Estimated by a model fitted to DFT

* α-Al2O3 (space group R-3c), complex of N in place of one O atom and a F atom at an interstitial site: surrogate HSE06 binding energy of the complex formed via N_O(0) + F_i(-1) → N_O–F_i(-1) 0.37 eV
* HfSiO4 (space group I41/amd), complex of Sn in place of one Si atom and Ti replacing a Si atom: ML-estimated HSE06 (remark: shallow levels aren't counted) distance of the 0/-1 level below the conduction band 2.47 eV
* rhombohedral LaAlO3, single Ba atom replacing La and a vacancy left by a missing O atom on neighbouring sites: ML-estimated HSE06 (remark: shallow levels aren't counted) ε(+1/0) above the valence band maximum 3.7 eV
* Si (space group Fd-3m), manganese migration by the vacancy mechanism, diamond-cubic, on Si's site, paired with a vacancy of Si, charge +2: ML-r2SCAN kinetic barrier to long-range diffusion 1.54 eV
* polar orthorhombic HfO2, S replacing an O atom paired with Y substituting for Hf: estimated HSE06 binding energy (positive if they attract) (between neutral defects) 1.29 eV
* 4H-SiC, nearest-neighbour pair of an extra Be atom between lattice sites and one Cl atom in place of a host C atom: ML-predicted HSE06 binding energy (positive if they attract) (Cl_C(+2) + Be_i(0) → Cl_C–Be_i(+2)) 0.89 eV
* β-Ga2O3, nearest-neighbour pair of Y at a site normally held by Ga and the V_O defect: estimated HSE06 complex binding energy, Y_Ga(0) + v_O(+2) → Y_Ga–v_O(+2) 0.21 eV
* HfZrO4 (space group Pc), Al replacing a Zr atom paired with Hf substituting for O, an ordered alloy: ML-predicted HSE06 defect-pair binding energy for Al_Zr(-1) + Hf_O(+1) → Al_Zr–Hf_O(0) 1.64 eV
* anatase (TiO2), complex of sodium at a titanium site and substitutional zinc on the titanium sublattice: ML-predicted HSE06 complex binding energy for total charge 0 0.94 eV
* bixbyite In2O3, As_int in charge state +1: surrogate HSE06 long-range migration barrier 1.13 eV
* zinc-blende GaSb (space group F-43m), one Zr atom in place of a host Ga atom directly beside an extra H atom between lattice sites: ML-estimated HSE06 binding energy evaluated at the valence band's top -0.07 eV
* BN (space group F-43m), nearest-neighbour pair of Si on the N sublattice and a single F interstitial: estimated HSE06 binding energy (positive if they attract) (Si_N(+3) + F_i(+1) → Si_N–F_i(+4)) 3.33 eV
* In0.5Ga0.5As, with In and Ga in alternate (001) planes (the real alloy is mostly random), antimony on the gallium site next to a lithium atom at an interstitial site: estimated HSE06 (remark: shallow levels aren't counted) transition level above valence band (+3/+1) 0.43 eV
* monoclinic ZrO2, Al interstitial [+3]: ML-predicted r2SCAN kinetic barrier to long-range diffusion 2.22 eV
* wurtzite AlN (space group P63mc), Zr on Al's site next to interstitial vanadium (V, which isn't a vacancy): ML-predicted HSE06 pairing energy (energy cost of separating the pair) for Fermi energy at mid-gap 0.03 eV
* wurtzite GaN (space group P63mc), nearest-neighbor pair of interstitial Co and Be on the Ga site: ML-estimated HSE06 binding energy for all-neutral constituents 3.94 eV